{"formula": "NaLiCdSiSe₄", "sg": "C2/m", "xc": "ML-r²SCAN", "high-frequency relative permittivity": 5.20}
{"formula": "CaLaMnTiO₆", "sg": "Pc", "xc": "ML-HSE06", "high-frequency relative permittivity": 5.12}
{"formula": "barium strontium tin selenide BaSrSn₂Se₄", "sg": "Pm", "xc": "ML-r²SCAN", "high-frequency relative permittivity": 9.3}
{"formula": "RbBiTe2", "sg": "R-3m", "xc": "ML-r²SCAN", "high-frequency relative permittivity": 10.0}